Machine-learning estimates for real and hypothetical materials:

- rhombohedral Sb₂Te₂Se(0001) on top of cubic ZnS(110): ML-r2SCAN+rVV10 with HSE06 band edges conduction band discontinuity ΔEc (positive if higher in Sb₂Te₂Se) -1.38 eV
- rhombohedral MgAl₂Se₄(0001) on top of rhombohedral InSe(0001), coincidence cell 2: ML-r2SCAN+rVV10 with HSE06 band edges conduction band discontinuity ΔEc (positive if higher in MgAl₂Se₄) 1.17 eV
- trigonal CaZn₂P₂(0001) on top of hexagonal ZnO(112̄0): ML-r2SCAN+rVV10 with HSE06 band edges conduction band discontinuity ΔEc (positive if higher in CaZn₂P₂) 1.10 eV
- trigonal Nd₂O₂Se(0001) on top of tetragonal CuInSe₂(110): ML-r2SCAN+rVV10 with HSE06 band edges (remark: 4f levels left out) conduction band discontinuity ΔEc (positive if higher in Nd₂O₂Se) 1.88 eV
- Ruddlesden-Popper Ba₂ZrS₄(001) on top of monoclinic Ga₂O₃(100): ML-r2SCAN+rVV10 with HSE06 band edges conduction band discontinuity ΔEc (positive if higher in Ba₂ZrS₄) -0.72 eV
- trigonal CaZn₂As₂(0001) on top of tetragonal ZnP₂(001): ML-r2SCAN+rVV10 with HSE06 band edges conduction band discontinuity ΔEc (positive if higher in CaZn₂As₂) 0.07 eV
- chalcopyrite CaGeN₂(001) on top of cubic IrP₃(110), coincidence cell 2: ML-r2SCAN+rVV10 with HSE06 band edges conduction band discontinuity ΔEc (positive if higher in CaGeN₂) 1.29 eV
- F-43m GaAs(110) on Pnma YF3(010): ML-r2SCAN+rVV10 with HSE06 band edges conduction band discontinuity ΔEc (positive if higher in GaAs) -3.04 eV
- rhombohedral KHoS₂(101̄4) on top of cubic PtP₂(110), coincidence cell 2: ML-r2SCAN+rVV10 with HSE06 band edges (remark: 4f levels left out) conduction band discontinuity ΔEc (positive if higher in KHoS₂) 0.44 eV
- monoclinic Y₂MoO₆(100) on top of ε-GaSe(0001): ML-r2SCAN+rVV10 with HSE06 band edges conduction band discontinuity ΔEc (positive if higher in Y₂MoO₆) 0.22 eV
- cubic Rb₂O(111) on top of cubic Rb₂Se(111): ML-r2SCAN+rVV10 with HSE06 band edges conduction band discontinuity ΔEc (positive if higher in Rb₂O) 0.68 eV
- P4/nmm AgLaOS(001) on Pbam Pb3O4(100): ML-r2SCAN+rVV10 with HSE06 band edges conduction band discontinuity ΔEc (positive if higher in AgLaOS) 1.75 eV
- F-43m SiC(100) on F-43m YNiBi(110): ML-r2SCAN+rVV10 with HSE06 band edges conduction band discontinuity ΔEc (positive if higher in SiC) 0.49 eV
- trigonal La₂O₃(0001) on top of tetragonal Sr₄As₂O(001): ML-r2SCAN+rVV10 with HSE06 band edges conduction band discontinuity ΔEc (positive if higher in La₂O₃) 0.73 eV
- monoclinic LaNbO₄(010) on top of orthorhombic MoO₃(100): ML-r2SCAN+rVV10 with HSE06 band edges conduction band discontinuity ΔEc (positive if higher in LaNbO₄) 3.63 eV
- cubic ScF₃(100) on top of cubic Ge(110): ML-r2SCAN+rVV10 with HSE06 band edges conduction band discontinuity ΔEc (positive if higher in ScF₃) 1.62 eV
- P63/mmc CaIn2P2(0001) on Pm-3m LaAlO3(100): ML-r2SCAN+rVV10 with HSE06 band edges conduction band discontinuity ΔEc (positive if higher in CaIn₂P₂) -0.13 eV
- rhombohedral Ge₄As₂Te₇(0001) on top of orthorhombic La₃TaO₇(001): ML-r2SCAN+rVV10 with HSE06 band edges conduction band discontinuity ΔEc (positive if higher in Ge₄As₂Te₇) -2.79 eV
- tetragonal HgCdTe₂(100) [zincblende (110)] on top of orthorhombic LaGaO₃(100): ML-r2SCAN+rVV10 with HSE06 band edges conduction band discontinuity ΔEc (positive if higher in HgCdTe₂) -2.24 eV
- P212121 BaGeO3(001) on Cmcm CaSO4(001): ML-r2SCAN+rVV10 with HSE06 band edges conduction band discontinuity ΔEc (positive if higher in BaGeO₃) -2.28 eV
- C2/c SrSiO3(10-1) on Pbcm PbO(100): ML-r2SCAN+rVV10 with HSE06 band edges conduction band discontinuity ΔEc (positive if higher in SrSiO₃) 1.11 eV
- zinc-blende AlSb(110) on top of cubic NaCl(100): ML-r2SCAN+rVV10 with HSE06 band edges conduction band discontinuity ΔEc (positive if higher in AlSb) -1.21 eV
- Fm-3m CaF2(110) on Ia-3 Lu2O3(110): ML-r2SCAN+rVV10 with HSE06 band edges conduction band discontinuity ΔEc (positive if higher in CaF₂) 0.69 eV
- cubic NaBr(100) on top of trigonal SiO₂(101̄1), coincidence cell 3: ML-r2SCAN+rVV10 with HSE06 band edges conduction band discontinuity ΔEc (positive if higher in NaBr) -0.31 eV
- P63/mmc InGaO3(10-10) on Fd-3m Si(110), fit 2: ML-r2SCAN+rVV10 with HSE06 band edges conduction band discontinuity ΔEc (positive if higher in InGaO₃) -0.68 eV
- orthorhombic La₃TaO₇(001) on top of cubic Cu₃NbSe₄(110): ML-r2SCAN+rVV10 with HSE06 band edges conduction band discontinuity ΔEc (positive if higher in La₃TaO₇) 1.20 eV
- orthorhombic GeSe(100) on top of tetragonal Sr₃SiO₅(110): ML-r2SCAN+rVV10 with HSE06 band edges conduction band discontinuity ΔEc (positive if higher in GeSe) -2.89 eV
- P-3m1 CaI2(0001) on P21/m TiS3(001), fit 2: ML-r2SCAN+rVV10 with HSE06 band edges conduction band discontinuity ΔEc (positive if higher in CaI₂) 2.24 eV
- tetragonal Cs₂HgO₂(101) on top of cubic Ge(100), coincidence cell 3: ML-r2SCAN+rVV10 with HSE06 band edges conduction band discontinuity ΔEc (positive if higher in Cs₂HgO₂) 0.67 eV
- orthorhombic Sr₃Sn₂O₇(100) on top of rhombohedral Ba₂NF(101̄4): ML-r2SCAN+rVV10 with HSE06 band edges conduction band discontinuity ΔEc (positive if higher in Sr₃Sn₂O₇) -0.25 eV
- c-BN(100) on top of rhombohedral Sr₃P₂O₈(0001): ML-r2SCAN+rVV10 with HSE06 band edges conduction band discontinuity ΔEc (positive if higher in BN) 0.93 eV
- Cc Cu2SiSe3(010) on C2/c ZrMo2O8(001): ML-r2SCAN+rVV10 with HSE06 band edges conduction band discontinuity ΔEc (positive if higher in Cu₂SiSe₃) 0.56 eV